Estimates for ideal, clean interfaces

## P6$_{3}$/mcm Zr$_{5}$Si$_{3}$ (0001)/I4/mcm TlSe (100) junction
estimated r2SCAN+rVV10 results
remark: this method failed a lab check: work of separation
work of separation: 2.7 J/m²